Properties predicted by machine learning for real and hypothetical materials (not first-principles results)

With ML-r2SCAN+rVV10, we obtain for ZrPSe (P4/nmm, no. 129) an unscreened Drude plasma frequency ħω_p of 4.52 eV.
With ML-DFT-r2SCAN, we obtain for FePd6Te (P4/mmm, no. 123) an unscreened Drude plasma frequency ħω_p of 3.31 eV.
Calculations on Y9AlZn10Si4Bi2 (P-31m, no. 162) with ML-DFT-r2SCAN yield an unscreened Drude plasma frequency ħω_p of 2.31 eV.
With ML-DFT-r2SCAN, we obtain for MnNi2SiN (Pba2, no. 32) an unscreened Drude plasma frequency ħω_p of 2.26 eV.
With ML-DFT-r2SCAN, we obtain for Rh2Mg2Fe2ZnIn (P-4m2) an unscreened Drude plasma frequency ħω_p of 3.58 eV.
Calculations on BiMoZn (Amm2, no. 38) with ML-DFT-r2SCAN yield an unscreened Drude plasma frequency ħω_p of 3.00 eV.
Calculations on Ag2GaZn7 (C2221) with ML-DFT-r2SCAN yield an unscreened Drude plasma frequency ħω_p of 6.40 eV.
Calculations on In6Ga5Sn (C2/m, no. 12) with ML-DFT-r2SCAN yield an unscreened Drude plasma frequency ħω_p of 7.96 eV.
With ML-DFT-r2SCAN, we obtain for Nb3Si (I4/mmm, no. 139) an unscreened Drude plasma frequency ħω_p of 3.97 eV.
Calculations on Ti4V3Pd (P-62c, no. 190) with ML-DFT-r2SCAN yield an unscreened Drude plasma frequency ħω_p of 2.36 eV.
With ML-DFT-r2SCAN, we obtain for Y12ScRu14Pt3 (P4/mmm, no. 123) an unscreened Drude plasma frequency ħω_p of 5.43 eV.
Calculations on EuO2 (I4/m, no. 87) with ML-DFT-r2SCAN yield an unscreened Drude plasma frequency ħω_p of 1.35 eV.
Calculations on Ca2PtIn7 (C2/m, no. 12) with ML-DFT-r2SCAN yield an unscreened Drude plasma frequency ħω_p of 4.37 eV.
Calculations on Ni10Ag5Te12O8 (P2, no. 3) with ML-DFT-r2SCAN yield an unscreened Drude plasma frequency ħω_p of 1.63 eV.
With ML-DFT-r2SCAN, we obtain for Ba2Au7Si (P-4m2, no. 115) an unscreened Drude plasma frequency ħω_p of 3.81 eV.
With ML-DFT-r2SCAN, we obtain for LaNi2Pt3 (P6/mmm, no. 191) an unscreened Drude plasma frequency ħω_p of 4.24 eV.
Calculations on Nb3ZnC2 (P63/mmc, no. 194) with ML-DFT-r2SCAN yield an unscreened Drude plasma frequency ħω_p of 3.02 eV.
With ML-DFT-r2SCAN, we obtain for Fe3GaTe2 (P63/mmc) an unscreened Drude plasma frequency ħω_p of 3.30 eV.
With ML-DFT-r2SCAN, we obtain for CaRhHfSi2 (I-4m2, no. 119) an unscreened Drude plasma frequency ħω_p of 3.37 eV.
Calculations on Ir2Al3 (Immm, no. 71) with ML-DFT-r2SCAN yield an unscreened Drude plasma frequency ħω_p of 5.43 eV.
With ML-DFT-r2SCAN, we obtain for Y2Cu3Zn5 (P-4m2, no. 115) an unscreened Drude plasma frequency ħω_p of 5.74 eV.
Calculations on ScNiAuSn2 (P4/nmm, no. 129) with ML-DFT-r2SCAN yield an unscreened Drude plasma frequency ħω_p of 4.51 eV.
Calculations on Mg7Au2Sb (I4/mmm, no. 139) with ML-DFT-r2SCAN yield an unscreened Drude plasma frequency ħω_p of 5.10 eV.
Calculations on Cu3Ni4 (R-3, no. 148) with ML-DFT-r2SCAN yield an unscreened Drude plasma frequency ħω_p of 5.54 eV.